| compound | space group | functional | hydrostatic bulk modulus [GPa] |
|---|---|---|---|
| RhCu2Bi4 | C2/m | ML-r²SCAN | 61 |
| Sc2Au3P4 | P-1 | ML-r2SCAN+rVV10 | 98 |
| Ca$_{4}$CoAs$_{2}$S$_{2}$ | P222$_{1}$ | ML-r2SCAN+rVV10 | 55 |
| DyHf | Pm$\bar{3}$m | ML-r²SCAN | 62 |
| Ca$_{3}$(BO$_{3}$)P | P6$_{3}$/mmc | ML-r²SCAN | 75 |
| Ti2MoGe2 | P4/mbm | ML-r²SCAN | 167 |
| MgTaRh$_{4}$In$_{2}$ | P4/mmm | ML-r²SCAN | 182 |
| Nb3O2Te4 | C2/m | ML-r2SCAN+rVV10 | 30 |
| La$_{2}$Sr$_{8}$Ir | C2/m | ML-r²SCAN | 14 |
| CsCN | Pmmn | ML-r²SCAN | 13 |
| Zr6NbSi5O | P-43m | ML-r²SCAN | 152 |
| Co$_{5}$ZnAt$_{8}$ | R$\bar{3}$m | ML-r2SCAN+U | 20 |
| trirutile Sb$_{2}$MgO$_{6}$ | - | ML-r²SCAN | 188 |
| Sc$_{2}$CoAg$_{3}$As$_{2}$P$_{2}$ | P$\bar{4}$m2 | ML-r²SCAN | 97 |
| MoP$_{2}$O$_{7}$ | P2$_{1}$ | ML-r2SCAN+U | 64 |
| K$_{3}$MgIn$_{10}$Pb$_{3}$Au$_{9}$ | R$\bar{3}$ | ML-r²SCAN | 47 |
| FeHgCdF$_{6}$ | C2 | ML-r2SCAN+U | 67 |
| Pd$_{8}$InTe$_{2}$ | P4mm | ML-r²SCAN | 131 |
| W11Mo5 | Pm | ML-r²SCAN | 306 |
| Zr$_{3}$PtAu$_{2}$Ag$_{3}$ | P$\bar{6}$2m | ML-r²SCAN | 144 |
| SnAl$_{2}$Si | P4$_{2}$ | ML-r²SCAN | 66 |
| Ge$_{2}$OS | P2$_{1}$/m | ML-r²SCAN | 22 |
| Al$_{3}$OsN$_{4}$ | P4/mmm | ML-r²SCAN | 279 |
| Sc$_{4}$Ni$_{2}$Ag$_{3}$ | P$\bar{3}$m1 | ML-r²SCAN | 92 |
| NbMo$_{4}$Pt$_{5}$ | P4/mmm | ML-r²SCAN | 274 |
| PdAuAl2 | P-3m1 | ML-r²SCAN | 138 |
| UV3O10 | P-1 | ML-r2SCAN+U | 108 |
| Zr$_{2}$Ni$_{9}$In | P4/mmm | ML-r²SCAN | 186 |
| ScReO$_{5}$ | Pnma | ML-r²SCAN | 29 |
| Er2B4O9 | P-1 | ML-r²SCAN | 173 |
| LuNi3O3RhSi6Sn | R3 | ML-r2SCAN+U | 132 |
| Cu2Pd4GaSb3 | P-4m2 | ML-r²SCAN | 120 |